Estimated by a model fitted to DFT

{"compound": "monoclinic HfO2", "system": "Lu_Hf-N_i pair", "method": "surrogate HSE06", "remark": "shallow levels aren't counted", "-1/-2 level relative to the VBM [eV]": 2.87}
{"compound": "monoclinic Ga2O3", "system": "nearest-neighbour configuration of Ca on the Ga sublattice and Ta at a site normally held by Ga", "method": "surrogate HSE06", "remark": "shallow levels aren't counted", "ε(+1/0) − E_V [eV]": 3.81}
{"compound": "anatase TiO2", "system": "one F atom in place of a host O atom next to substitutional Zr on the Ti site", "method": "estimated HSE06", "binding energy at E_F = the conduction band's bottom [eV]": -0.09}
{"compound": "4H-SiC", "space_group": "P63mc", "system": "interstitial H next to interstitial vanadium (V, which isn't a vacancy)", "method": "ML-predicted hybrid DFT (HSE06)", "binding energy (positive if they attract) (Fermi level at mid-gap) [eV]": 1.81}
{"compound": "alpha-Al2O3", "system": "interstitial Fe in the first coordination shell of one Cr atom in an interstitial position", "method": "ML-HSE06", "binding energy (positive if they attract) (Cr_i(0) + Fe_i(0) → Cr_i–Fe_i(0)) [eV]": 0.89}
{"compound": "alpha-quartz SiO2", "system": "Hf on Si's site next to Sc on Si's site", "method": "ML-estimated HSE06", "remark": "shallow levels aren't counted", "+1/0 level, VBM-referenced [eV]": 0.63}
{"compound": "germanium", "system": "Ni on Ge's site next to Sn on Ge's site", "method": "ML-HSE06", "Fermi-level-dependent binding energy at the conduction band's bottom [eV]": 0.02}
{"compound": "bixbyite In2O3", "space_group": "Ia-3", "system": "B_In-Mn_In pair", "method": "ML-predicted HSE06", "pair binding energy at total charge +3 [eV]": -0.03}
{"compound": "silicon-I", "system": "pair made of a selenium substitutional and vanadium at an interstitial site", "method": "surrogate HSE06 hybrid DFT", "remark": "shallow levels aren't counted", "donor level (1+/0) above Ev [eV]": 0.97}
{"compound": "wurtzite GaN", "system": "interstitial Co next to one Li atom in place of a host Ga atom", "method": "estimated HSE06", "binding energy of the 0 complex [eV]": 3.13}
{"compound": "monoclinic ZrO2", "system": "Fe on Zr's site next to Ge on Zr's site", "method": "surrogate HSE06", "remark": "shallow levels aren't counted", "energy of the -2/-4 transition above the valence band top [eV]": 4.06}
{"compound": "HfZrO4", "space_group": "Pc", "system": "fluorine substituting for oxygen paired with silicon substituting for hafnium, an ordered alloy", "method": "ML-predicted HSE06", "energy gain upon F_O(-1) + Si_Hf(-2) + 2 e⁻ → F_O–Si_Hf(-5) [eV]": 1.11}